* ScAsO4 [I41/amd], Zr on As's site: an ML model of the study of a defect (r²SCAN, against HSE06's band edges) (remark: further charges may be stable) defect formation energy E_f (EF at midgap, most favorable chemical potentials) 2.39 eV
* Co3NiSi4 [P4/mmm]: ML-r2SCAN bulk modulus B 228 GPa
* Fe(110) bonded to antifluorite-type Na₂O(111): ML-r²SCAN+rVV10 with HSE06 band edges electron injection barrier 2.42 eV
* amorphous Si₀.₈₂Mg₀.₁₈O₀.₈₂N₀.₆₇: ML-r²SCAN with HSE06's shift (remark: a learned potential made the glass; this method failed a lab check) estimated optical band gap Eg from the Tauc plot 5.22 eV
* AlZnCu₆ [P-6m2]: ML-r2SCAN formation enthalpy -0.13 eV atom⁻¹
* cubic NiO(100) covered by cubic BaO(100): ML-r²SCAN+rVV10 with HSE06 band edges valence band discontinuity ΔEv (positive if higher in BaO) -0.26 eV
* Pt(001) bonded to TiO₂(001) (anatase type): ML-r²SCAN+rVV10 with HSE06 band edges electron injection barrier 0.73 eV
* CaNi4P3 [P4/mmm]: ML-r2SCAN shear modulus 71 GPa